* C12H12O7 (P-1): ML-r2SCAN modulus of elasticity in tension 16.7 GPa